RbNaPtF₆ (space group P312)
functional: ML-r2SCAN
electron effective mass: 17.2 electron masses